Neural-network predictions for real and hypothetical materials:

We ran ML-PBEsol + SOC on YHg3 (P63/mmc) and found that its bulk resistivity at room temperature is 28.9 micro-ohm cm.
We ran ML-PBEsol on AgAlSi2 (P-6m2) and found that its bulk resistivity at room temperature is 13.4 micro-ohm cm.
When Sc8Sb4S3 (C2/m) is calculated with ML-r2SCAN, the bulk resistivity at room temperature is 67 micro-ohm cm.
We ran ML-r2SCAN on Fe14AuGa (P3m1) and found that its Drude plasma energy ħΩ_p is 4.78 eV.